{"compound": "junction between In0.6875Ga0.3125P and GaAs on AlAs(001)", "method": "ML-HSE06+SOC", "remark": "this method failed a lab check", "band offset VBM(In0.6875Ga0.3125P) − VBM(GaAs) [eV]": -0.40}
{"compound": "junction between In0.3125Ga0.6875As0.9375P0.0625 and GaAs on In0.1875Al0.8125P(001)", "method": "ML-HSE06+SOC", "remark": "this method failed a lab check", "band offset VBM(In0.3125Ga0.6875As0.9375P0.0625) − VBM(GaAs) [eV]": 0.11}
{"compound": "In0.25Ga0.75As0.6875Sb0.3125/Al0.125Ga0.875Sb on InAs(001)", "method": "ML-HSE06+SOC", "remark": "this method failed a lab check", "band offset VBM(In0.25Ga0.75As0.6875Sb0.3125) − VBM(Al0.125Ga0.875Sb) [eV]": -0.14}
{"compound": "junction between InSb and Zn0.25Cd0.5Mg0.25Se on InP(001)", "method": "ML-HSE06+SOC", "remark": "this method failed a lab check", "band offset VBM(InSb) − VBM(Zn0.25Cd0.5Mg0.25Se) [eV]": 2.15}
{"compound": "junction between Al0.5Ga0.5As and In0.5625Al0.125Ga0.3125P on GaAs(110)", "method": "ML-HSE06+SOC", "remark": "this method failed a lab check", "band offset VBM(Al0.5Ga0.5As) − VBM(In0.5625Al0.125Ga0.3125P) [eV]": 0.22}
{"compound": "Hg0.1875Cd0.8125Se/Hg0.5Cd0.5Se on InP(001)", "method": "ML-HSE06+SOC", "remark": "this method failed a lab check", "band offset VBM(Hg0.1875Cd0.8125Se) − VBM(Hg0.5Cd0.5Se) [eV]": -0.17}
{"compound": "junction between InP and Si0.59375Ge0.40625 on GaAs(001)", "method": "ML-HSE06+SOC", "remark": "this method failed a lab check", "band offset VBM(InP) − VBM(Si0.59375Ge0.40625) [eV]": -0.39}
{"compound": "junction between InP and In0.25Al0.75As0.75Sb0.25 on InP(001)", "method": "ML-HSE06+SOC", "remark": "this method failed a lab check", "band offset VBM(InP) − VBM(In0.25Al0.75As0.75Sb0.25) [eV]": -0.39}
{"compound": "In0.5Ga0.5As0.4375P0.5625/GaAs on GaAs(001)", "method": "ML-HSE06+SOC", "remark": "this method failed a lab check", "band offset VBM(In0.5Ga0.5As0.4375P0.5625) − VBM(GaAs) [eV]": -0.15}
{"compound": "Al0.1875Ga0.8125N/In0.25Al0.3125Ga0.4375N on GaN(0001)", "method": "ML-HSE06+SOC", "remark": "this method failed a lab check", "band offset VBM(Al0.1875Ga0.8125N) − VBM(In0.25Al0.3125Ga0.4375N) [eV]": -0.19}
{"compound": "junction between In0.125Ga0.875As and In0.3125Ga0.6875P on InP(001)", "method": "ML-HSE06+SOC", "remark": "this method failed a lab check", "band offset VBM(In0.125Ga0.875As) − VBM(In0.3125Ga0.6875P) [eV]": 0.28}
{"compound": "junction between In0.125Al0.1875Ga0.6875P and In0.5Al0.5P on InP(110)", "method": "ML-HSE06+SOC", "remark": "this method failed a lab check", "band offset VBM(In0.125Al0.1875Ga0.6875P) − VBM(In0.5Al0.5P) [eV]": 0.32}
{"compound": "junction between In0.9375Ga0.0625As and In0.25Ga0.75Sb on InP(001)", "method": "ML-HSE06+SOC", "remark": "this method failed a lab check", "band offset VBM(In0.9375Ga0.0625As) − VBM(In0.25Ga0.75Sb) [eV]": -0.82}
{"compound": "In0.875Ga0.125As/Al0.9375Ga0.0625Sb on GaSb(001)", "method": "ML-HSE06+SOC", "remark": "this method failed a lab check", "band offset VBM(In0.875Ga0.125As) − VBM(Al0.9375Ga0.0625Sb) [eV]": -0.18}
{"compound": "junction between Si0.40625Ge0.59375 and Ge on In0.32Ga0.68As(110)", "method": "ML-HSE06+SOC", "remark": "this method failed a lab check", "band offset VBM(Si0.40625Ge0.59375) − VBM(Ge) [eV]": -0.23}
{"compound": "Al0.9375Ga0.0625As0.75P0.25/In0.3125Al0.6875As0.25P0.75 on GaAs(110)", "method": "ML-HSE06+SOC", "remark": "this method failed a lab check", "band offset VBM(Al0.9375Ga0.0625As0.75P0.25) − VBM(In0.3125Al0.6875As0.25P0.75) [eV]": 0.08}